At the ML-r2SCAN level, Pb(TeO3)2 (#147) shows a density of 6.4 g/cm³.

At the ML-PBEsol level, AuScHf2N2 (#194) shows a density of 12 g/cm³.

According to ML-r2SCAN, AlP2O6NH3F (#143) has a density of 2.5 g/cm³.

At the ML-r2SCAN level, Hf9Co2Pd6Rh (#123) shows a density of 13 g/cm³.

At the ML-r2SCAN level, BaYZr2O5N (#1) shows a density of 5.9 g/cm³.

According to ML-r2SCAN+rVV10, BeSiAs2 (#33) has a density of 4.1 g/cm³.

According to ML-r2SCAN, Zr6TaRe3Mo3N13 (C2/m) has a density of 10 g/cm³.

According to ML-r2SCAN, Zr3MnIr2 (#25) has a density of 11 g/cm³.

At the ML-r2SCAN+U level, KAlVF6 (Imma) shows a density of 3.0 g/cm³.

At the ML-r2SCAN+rVV10 level, Pb2As3Se6 (#12) shows a density of 6.4 g/cm³.

According to ML-r2SCANh, Mn5ZnPt2O8 (#71) has a density of 7.8 g/cm³.

According to ML-r2SCAN, YRh2V (#51) has a density of 8.5 g/cm³.